Neural-network predictions for known or invented materials (not first-principles results)

[ML-r2SCAN+rVV10] WMo2O7 (space group Pc, No. 7), neutral O vacancy, O-rich growth conditions: defect formation enthalpy ΔHf = 4.67 eV
[ML-r2SCAN] Li3Ce2ThSe6 (space group C2/m, No. 12): shear modulus of elasticity = 24.6 GPa
[ML-HSE06] KLiO2 (space group P4/nmm), (001) surface, from the bulk band edges: E_vac − E_VBM = 3.34 eV
[ML-r2SCAN+rVV10 with HSE06 band edges] KLiSn2Te3 (space group Pmn21, No. 31), K vacancy (remark: further charges may be stable): acceptor ionization energy (0/−) = 0.00 eV
[ML-r2SCAN+rVV10 with HSE06 band edges] Co(0001) contact to monolayer Bi2Se3 (remark: this method failed a lab check): electron barrier height = -0.80 eV
[ML-r2SCAN] Pd6Ag3Ga (space group P21/m, No. 11), (100) face: workfunction = 4.59 eV
[ML-r2SCAN] TiSnSe2 (space group P-6m2, No. 187): estimated band gap = 0.00 eV
[ML-r2SCAN+rVV10] LiGeSbS3 (space group Imm2, No. 44): formation enthalpy = -0.59 eV atom⁻¹
[ML-r2SCAN] BaCa2Mg17Al2Au (space group P63mc, No. 186): formation enthalpy = -0.14 eV atom⁻¹
[ML-r2SCAN and r2SCAN+rVV10] Zn7Cd10HgSe18 (space group P21/c, No. 14): static dielectric constant = 10.7
[ML-r2SCAN] Ag3TaSe3S (space group R3m, No. 160): average electron effective mass = 1.05 mₑ
[ML-r2SCAN+rVV10] C2/c Lu2SiO5(11-1) on P63/mmc Ta2AlC(0001), fit 2 (remark: this method failed a lab check): work of separation per unit area = 2.08 J/m2
[ML-r2SCAN] YNb2Fe5 (space group R3m): compression modulus = 134 GPa
[ML-r2SCAN] CaTiF6 (space group R-3m): formation enthalpy = -3.87 eV atom⁻¹
[ML-HSE06] Gd2Hf15ZrO35 (space group P1, No. 1): estimated band gap = 5.79 eV
[ML-r2SCAN] sodium iodate (space group Pna21, No. 33), (010) face, from the bulk band edges: E_vac − E_VBM = 6.99 eV